Machine-learning estimates, not calculations

Task: estimate the ML-predicted r2SCAN+rVV10 result for a Ho (10-10) [P63/mmc]/Ni2Ge (100) [Pnma] junction.
Answer: work of separation per unit area 3.3 J/m2

Task: estimate the ML-predicted r2SCAN+rVV10 result for I4/mmm VNi3(001) on P4/mbm Nb3B2(111).
Answer: work of separation per unit area 5.2 J/m2

Task: estimate the ML-predicted r2SCAN+rVV10 result for a V2GaC (0001) [P63/mmc]/AlB2 (0001) [P6/mmm] junction.
Answer: work of separation per unit area 6.4 J/m2

Task: estimate the ML-predicted r2SCAN+rVV10 result for an In (001) [I4/mmm]/NdPt2 (100) [Fd-3m] junction.
Answer: work of separation per unit area 2.5 J/m2

Task: estimate the ML-predicted r2SCAN+rVV10 result for a Hf5Te4 (110) [I4/m]/YSi (010) [Cmcm] junction.
Answer: work of separation per unit area 1.2 J/m2

Q: What does ML-predicted r2SCAN+rVV10 give for a CrO2 (110) [P42/mnm]/Ag2F (01-11) [P-3m1] junction?
A: The work of separation per unit area is 1.9 J/m2.

Q: What does ML-predicted r2SCAN+rVV10 give for P63/mmc TiSe(10-10) on Fm-3m HoS(100)?
A: The work of separation per unit area is 0.8 J/m2.

Task: estimate the ML-predicted r2SCAN+rVV10 result for a TaSe3 (001) [P21/m]/Ti2C (110) [Fd-3m] junction.
Answer: work of separation per unit area 3.5 J/m2